Estimated by a model fitted to DFT

- m-HfO2, substitutional Sc impurity at the Hf site paired with Cr in an interstitial position: ML-predicted HSE06 (remark: shallow levels aren't counted) donor level (+1/0) above Ev 3.11 eV